Estimated by a model fitted to DFT

Fm-3m RbF(100) on Immm LiC(011)
functional: ML-r²SCAN+rVV10
work of separation per unit area: 0.35 J/m2

R3m GeTe (11-20)/Cmcm La<sub>3</sub>TaO<sub>7</sub> (001) stack
functional: ML-r²SCAN+rVV10
work of separation per unit area: 0.67 J/m2

I4/mmm Ca<sub>4</sub>Sb<sub>2</sub>O (001)/P2<sub>1</sub>2<sub>1</sub>2<sub>1</sub> Ag<sub>2</sub>SiO<sub>3</sub> (001) stack
functional: ML-r²SCAN+rVV10
work of separation per unit area: 1.54 J/m2

P4/nmm ZrS (001)/Fm-3m LaMg<sub>3</sub> (100) stack
functional: ML-r²SCAN+rVV10
work of separation per unit area: 1.22 J/m2